The (0001) surface of Nd2Se3 (P-3m1) was studied in ML-r2SCAN+rVV10 (remark: 4f levels left out), where its valence band maximum below the vacuum level equals 6.6 eV.